Machine-learning estimates, not calculations

monoclinic HfO2 [P21/c], substitutional Nb on the Hf site paired with P occupying one O site at nearest-neighbour distance / estimated HSE06 / Fermi-level-dependent binding energy at mid-gap: 0.91 eV
rutile GeO2, Na on the Ge site paired with a missing O atom / estimated HSE06 / defect-pair binding energy for Na_Ge(-2) + v_O(+2) → Na_Ge–v_O(0): 2.83 eV
Si2N2O [Cmc21], Cl_N-Si_O complex / estimated HSE06 / binding energy (positive if they attract) (Fermi level at the valence band's top): -1.69 eV
wurtzite GaN, nearest-neighbor pair of a gallium vacancy and substitutional niobium on the gallium sublattice / ML-estimated HSE06 / complex binding energy, Nb_Ga(+1) + v_Ga(-3) → Nb_Ga–v_Ga(-2): 2.23 eV
wurtzite ZnO, Mo substituting for Zn immediately neighbouring Re at a site normally held by Zn / surrogate HSE06 / complex binding energy for total charge +5: -2.29 eV
silicon, Bi_Si-Cr_i pair / estimated HSE06 / complex binding energy, Bi_Si(0) + Cr_i(+1) → Bi_Si–Cr_i(+1): 0.26 eV
alpha-quartz SiO2 [P3221], As_Si-Na_i pair / ML-HSE06 / energy lowering upon pairing, As_Si(-1) + Na_i(-1) → As_Si–Na_i(-2): 0.82 eV
theta-Al2O3 [C2/m], In_Al-Cr_i pair / ML-estimated HSE06 / energy released by the reaction In_Al(0) + Cr_i(+2) → In_Al–Cr_i(+2): 0.06 eV
β-Ga2O3, Cr_i interstitial paired with a nickel atom at an interstitial site / ML-predicted HSE06 / pair binding energy at total charge +1: 0.34 eV
hexagonal La2O3 [P-3m1], Ta in place of one La atom paired with Ti on the La site / surrogate HSE06 / complex binding energy for total charge +1: 0.51 eV
diamond (C), nickel interstitial beside bromine in place of one carbon atom / ML-HSE06 / binding energy for Br_C(0) + Ni_i(0) → Br_C–Ni_i(0): 2.37 eV
crystalline InGaZnO4, with Ga and Zn ordered in rows, Cd on the Zn sublattice in the first coordination shell of Sn on the Zn sublattice / ML-estimated HSE06 / binding energy (positive if they attract) (Cd_Zn(0) + Sn_Zn(+2) → Cd_Zn–Sn_Zn(+2)): 0.06 eV